{"compound": "CsLi3Ge4", "space_group": "P-43m", "method": "ML-HSE06, on the structure from r2SCAN", "electronic permittivity in HSE06": 8.3}